crystal; symmetry; functional; ideal solar cell efficiency for a 0.5 μm thick absorber with direct absorption only [%]
Co2(S2)F5; Cmmm, #65; ML-r2SCAN shifted to the HSE06 gap; 18
C13H12N5; P21, #4; ML-r2SCAN+rVV10 shifted to the HSE06 gap; 0
Li17Ti2P3S17; F222, #22; ML-r2SCAN shifted to the HSE06 gap; 8
MnWSe4; P-6m2, #187; ML-r2SCAN+rVV10 shifted to the HSE06 gap; 15
Cs2TaI2Br4; I4/mmm; ML-r2SCAN+rVV10 shifted to the HSE06 gap; 10
CaFe2O6; C2/m, #12; ML-r2SCAN+U shifted to the HSE06 gap; 10
K2NpCl6; R-3, #148; ML-r2SCAN+rVV10 shifted to the HSE06 gap; 0
Zn3MoO6; P2, #3; ML-r2SCAN shifted to the HSE06 gap; 2
YScZrO5; P21/c; ML-r2SCAN shifted to the HSE06 gap; 0
KAuNpS3; Cmcm; ML-r2SCAN+rVV10 shifted to the HSE06 gap; 20
CaZn2WN4; Pmn21, #31; ML-r2SCAN shifted to the HSE06 gap; 0
B18H20Au2P8; P-1; ML-r2SCAN+rVV10 shifted to the HSE06 gap; 5
YNbNi2Sn2; Pmn21, #31; ML-r2SCAN shifted to the HSE06 gap; 12
Be2(CO3)(S2O3); Pnma, #62; ML-r2SCAN shifted to the HSE06 gap + spin-orbit coupling; 0
Cs3K2AuSb2; R-3m, #166; ML-r2SCAN shifted to the HSE06 gap + spin-orbit coupling; 21
Y2SiCl2; P-3m1, #164; ML-r2SCAN+rVV10 shifted to the HSE06 gap; 8
MnNO; P21/c; ML-r2SCAN shifted to the HSE06 gap; 25
PbSnS2; Pmc21, #26; ML-r2SCAN shifted to the HSE06 gap + spin-orbit coupling; 19
LiUO3Br; P2/m, #10; ML-r2SCAN shifted to the HSE06 gap; 3
BaSiSe3; P21/c; ML-r2SCAN+rVV10 shifted to the HSE06 gap; 2
sodium tetrachlorobismuthate (NaBiCl4); C2/c, #15; ML-r2SCAN+rVV10 shifted to the HSE06 gap; 0
KCs(HF2)2; Pmm2, #25; ML-r2SCAN shifted to the HSE06 gap + spin-orbit coupling; 0
SrMgBeAs2O8; P2, #3; ML-r2SCAN+U shifted to the HSE06 gap; 0
Ra5Nb2O10; Cmc21, #36; ML-r2SCAN shifted to the HSE06 gap; 0